These calculated values have been blurred a little, so none is exact

* Y3Al5O12 (Ia-3d, No. 230), vacancy-assisted diffusion of substitutional S on O sites, garnet, neutral: approximate r2SCAN (remark: At the highest saddle the closed shell isn't the lowest electronic state) migration energy along [1 -1 -1] 3.53 eV
* diamond cubic Si (Fd-3m), Sn on Si's site next to a vacancy of Si: approximate HSE06 binding energy of the complex for Sn(Si)^{×} + V(Si)^{×} -> (Sn(Si)–V(Si))^{×} (positive = bound) 1.13 eV